Estimated by a model fitted to DFT

wurtzite AlN, single O atom replacing N directly beside Mo occupying one Al site | ML-estimated HSE06 (remark: shallow levels aren't counted) | +1/0 level, VBM-referenced: 3.71 eV
α-Al2O3, single C interstitial next to substitutional Fe on the Al site | estimated HSE06 (remark: shallow levels aren't counted) | transition level above valence band (0/-1): 4.32 eV